# Predictions of a model fitted to DFT for real and hypothetical materials (not first-principles results)

compound	symmetry	case	functional	remark	result
Ni2FeMoO6	P2_1/c	-	ML-hybrid DFT (HSE06)	-	predicted electronic band gap 1.37 eV
TaN (100)/1L-MoSi2N4 junction	-	-	ML-r2SCAN+rVV10	-	W_ad (unrelaxed) 0.85 J m⁻²
MgAl3GeN5	Pmn21	neutral N vacancy, N-rich	ML-DFT (r2SCAN)	-	ΔE_f 4.67 eV
Ag(111) on Li-ended LiAlO2(101) (γ-LiAlO2 structure)	-	-	ML-r2SCAN+rVV10	this method failed a lab check	work of separation (WoS) 0.53 J m⁻²
Y6SeO12	R-3	C-for-O substitution (CO)	ML-r2SCAN with HSE06 band edges	further charges may be stable	(+/0) defect level above the top of the valence band 2.70 eV
Np3CuSnS7	P6_3	interchange of one Cu atom and one Sn atom, charge: 0	ML-DFT (r2SCAN)	-	ΔE for site exchange of a nearby atom pair 1.86 eV
Hf12Al3Cu3Mo2N22	Cmmm	-	ML-DFT (r2SCAN)	-	free-carrier plasma frequency 1.89 eV
C18H32CdN6O8	C2	Cl-for-O substitution (ClO)	ML-r2SCAN+rVV10 with HSE06 band edges	further charges may be stable	(+/0) defect level above the top of the valence band 3.14 eV
AgNbO3/PbTiO3 on SrGeO3(001)	-	-	an ML model of a dielectric-dependent hybrid + SOC	this method failed a lab check	barrier height for holes going from the first layer to the second layer -0.20 eV
CaBeAlCN	P3m1	-	ML-hybrid DFT (HSE06)	-	predicted electronic band gap 1.86 eV
Fe2(O2)(P2O7)	C2/c	Fe migration by the vacancy mechanism, charge: 2, path: the easiest	ML-HSE06 on a learned potential's paths	-	E_mig 1.45 eV
RuAl on GaN (000-1)	-	-	ML-DFT (r2SCAN)	-	interface energy per unit area 1.99 J m⁻²
Rb2NaScCl6	Cmcm	-	ML-r2SCAN+rVV10	-	ΔH_f -2.40 eV/atom
Al0.0625Ga0.9375As0.3125P0.6875–GaP heterointerface on InP(001)	-	-	ML-HSE06 + SOC	this method failed a lab check	barrier height for electrons going from the first layer to the second layer -0.10 eV
amorphous Sn58In20Ga11Al11 oxide	-	-	ML-DFT (r2SCAN)	a learned potential made the glass	dielectric constant κ (static) 14.1
trigonal BaMg2Bi2 (10-11)/monoclinic BiVO4 (010) stack	-	-	ML-r2SCAN+rVV10	this method failed a lab check	work of interfacial separation 0.87 J m⁻²
Hf2NbCN2(001) surface	I4/mmm	-	an ML model of the study of adsorption in HSE06 (starting from r2SCAN's structures)	-	ΔE_H* (HSE06) 0.02 eV
Li13P4N10Cl3	Fm-3m	-	ML-TASK	-	predicted electronic band gap 5.33 eV
β-(In0.25Ga0.75)2O3–β-(Al0.625Ga0.375)2O3 heterointerface on β-Ga2O3(−201)	-	-	an ML model of a dielectric-dependent hybrid + SOC	this method failed a lab check	barrier height for electrons going from the first layer to the second layer 1.21 eV
amorphous As42Sb16P11Te31	-	-	ML-r2SCAN+rVV10	a learned potential made the glass	E-modulus 25.0 GPa
AgSc5Se8(110) surface	F-43m	from the bulk band edges	ML-DFT (r2SCAN)	-	VBM depth below vacuum 5.85 eV
CsKZnI4	P2_1/m	O-for-I substitution (OI)	an ML model of the study of a defect (r2SCAN+rVV10, against HSE06's band edges)	further charges may be stable	defect formation energy (DFE) with E_F at the center of the band gap, under defect-favoring growth conditions 1.57 eV
CuAl2O2(ReO4)	C2/c	(110) surface plane	ML-DFT (r2SCAN)	-	γ_surf 1.16 J m⁻²
ZnPd3O7	P-1	-	ML-r2SCAN, quasi-harmonic to first order	-	r²SCAN orientation-averaged coefficient of linear thermal expansion at room temperature 6.4 ppm/°C